Surrogate-model predictions

surrogate HSE06 predicts that the nearest-neighbour pair of P occupying one Hf site and Zr occupying one Hf site in polar orthorhombic HfO2 (remark: shallow levels aren't counted) has a thermodynamic +1/-1 level above the valence band of 4.2 eV.